Approximate values from a learned model (not calculations)

MgFeF5 (#47) by ML-r2SCAN+U => effective mass (holes) 6.9 m₀
C8Na5CuP2O2 (#5) by ML-r2SCAN+rVV10 => effective mass (holes) 1.69 m₀
Y10H6C7S23 (#86) by ML-r2SCAN+rVV10 => effective mass (holes) 3.19 m₀
Ra3Sc2WO9 (#164) by ML-r²SCAN => effective mass (holes) 2.25 m₀
Li2TeS7I2O28 (#146) by ML-r²SCAN => effective mass (holes) 17.5 m₀
Na3B3C20 (#223) by ML-r2SCAN, averaged at 300 K, over all directions => average effective mass of holes 1.08 m₀
(XeF2)8(PF5)(IF5)7 (#79) by ML-r2SCAN+rVV10 => effective mass (holes) 16.5 m₀
NbTe2I2 (C2/m) by ML-r2SCAN+rVV10 => effective mass (holes) 1.56 m₀
Rb2RaCdAs2 (#115) by ML-r2SCAN+rVV10 => effective mass (holes) 0.75 m₀
RbKH2Cl4 (#97) by ML-r2SCAN+rVV10 => effective mass (holes) 2.88 m₀
CsK2Rb6Na3Se6 (Pmc21) by ML-r2SCAN+rVV10 => effective mass (holes) 3.22 m₀
MgMn6O12 (#9) by ML-r²SCAN => effective mass (holes) 10.3 m₀
Ac2NiSnO6 (#12) by ML-r2SCAN+U => effective mass (holes) 1.15 m₀
BaCu2F8 (#2) by ML-r²SCAN => effective mass (holes) 7.6 m₀
Cs3K3Ga2Sb4 (#160) by ML-r2SCAN+rVV10 => effective mass (holes) 1.37 m₀
C7H5KOSe (C2/c) by ML-r2SCAN+rVV10 => effective mass (holes) 5.6 m₀